Estimates for ideal, clean interfaces

ML-r²SCAN+rVV10 run on Os(0001)/Sr-ended orthorhombic perovskite-structured SrZrO3(010) interface (remark: this method failed a lab check: a work of adhesion's change between two substrates) finished: separation work = 0.99 J m-2
ML-r²SCAN+rVV10 run on hexagonal YB2(11-20) on top of hexagonal SrAg5(0001) finished: ideal work of separation (W_sep) = 2.14 J m-2
ML-r²SCAN+rVV10 run on P6/mmm TiB2(10-11) on P63/mmc Hf2S(0001) finished: ideal work of separation (W_sep) = 4.22 J m-2
ML-r²SCAN+rVV10 run on α-MoGe2(001) on top of hexagonal Hf2S(10-12) finished: ideal work of separation (W_sep) = 3.97 J m-2
ML-r²SCAN+rVV10 run on P4/mmm FePt(100) on I4/mmm WSi2(001) finished: ideal work of separation (W_sep) = 4.34 J m-2
ML-r²SCAN+rVV10 run on Ama2 Sr2GeSe4(010) on I23 Bi12GeO20(110) finished: ideal work of separation (W_sep) = 0.71 J m-2
ML-r²SCAN+rVV10 run on Pbam Ti9Se2(010) on Pnnm OsP2(010) (remark: this method failed a lab check: work of separation) finished: ideal work of separation (W_sep) = 2.5 J m-2
ML-r²SCAN+rVV10 run on hexagonal TaB2(10-11) on top of orthorhombic CaBr2(110) (remark: this method failed a lab check: work of separation) finished: ideal work of separation (W_sep) = 0.38 J m-2
ML-r²SCAN+rVV10 run on I4/mmm La2BiO2(103) on I41/amd WB(001) finished: ideal work of separation (W_sep) = 1.59 J m-2
ML-r²SCAN+rVV10 run on rhombohedral NaTlO2(10-14) on top of cubic ScAuSn(100) finished: ideal work of separation (W_sep) = 1.48 J m-2
ML-r²SCAN+rVV10 run on orthorhombic BaBr2(100) on top of anti-Ruddlesden-Popper Ca4P2O(001) finished: ideal work of separation (W_sep) = 0.33 J m-2
ML-r²SCAN+rVV10 run on orthorhombic Y4C5(110) on top of rhombohedral InSe(0001) (remark: this method failed a lab check: work of separation) finished: ideal work of separation (W_sep) = 0.89 J m-2
ML-r²SCAN+rVV10 run on Ca(111)/SiO2(001) (α-cristobalite type) interface (remark: this method failed a lab check: a work of adhesion's change between two substrates) finished: separation work = 2.82 J m-2
ML-r²SCAN+rVV10 run on antifluorite Be2C(111) on top of cubic Ge(111) finished: ideal work of separation (W_sep) = 0.95 J m-2
ML-r²SCAN+rVV10 run on rhombohedral Sb(0001) on top of D03 LaMg3(100) finished: ideal work of separation (W_sep) = 1.51 J m-2
ML-r²SCAN+rVV10 run on Ce(111) on ThO2(111) (fluorite structure) (remark: this method failed a lab check: a work of adhesion's change between two substrates) finished: separation work = 1.3 J m-2